Values estimated by a neural network for real and hypothetical materials (not calculations)

Within an ML model of the study of adsorption in HSE06 (starting from r2SCAN's structures), the Ni2C (10-14) surface (No. 166) is found to have a hydrogen adsorption energy calculated with the HSE06 hybrid functional of -0.66 eV. Within ML-DFT (r2SCAN), the CuWO4 (01-1) surface (No. 2) (from the bulk band edges) is found to have an ionization potential of 7.16 eV.